Within ML-r2SCAN meta-GGA, Cu3Ge4As8Pd9 (Pmm2) is found to have a reflectance (450 nm) of 55.8 %.

Within ML-r2SCAN meta-GGA, ScCuPdZn (Pmmm) is found to have a reflectance (450 nm) of 41.0 %.

Ba3Ge2B2Ru6 (C2/c) was studied in ML-r2SCAN meta-GGA, where its reflectance (450 nm) equals 42.1 %.

Pt12Si5 (P4/n) was studied in ML-r2SCAN meta-GGA, where its reflectance (450 nm) equals 50.3 %.

Y$_3$RuZn$_2$ (P4/mmm) was studied in ML-r2SCAN meta-GGA, where its reflectance (450 nm) equals 45.1 %.

SrCa5Mg3 (P63/mcm) was studied in ML-r2SCAN meta-GGA, where its reflectance (450 nm) equals 59.1 %.

Within ML-r2SCAN meta-GGA, Pd$_3$SiSe (Pmc2$_1$) is found to have a reflectance (450 nm) of 48.4 %.

Within ML-r2SCAN meta-GGA, Mg$_5$Pd$_6$Ga (Immm) is found to have a reflectance (450 nm) of 46.5 %.

SmCo9Ge4 (I4/mcm) was studied in ML-r2SCAN meta-GGA, where its reflectance (450 nm) equals 48.8 %.

Mg$_3$SrIr$_8$ (R3m) was studied in ML-r2SCAN meta-GGA, where its reflectance (450 nm) equals 67.4 %.

CaRh$_3$Pa$_2$ (P6/mmm) was studied in ML-r2SCAN meta-GGA, where its reflectance (450 nm) equals 49.0 %.

Within ML-r2SCAN meta-GGA, Cd$_3$Si$_{12}$Pt$_5$W$_9$ (Cmmm) is found to have a reflectance (450 nm) of 48.3 %.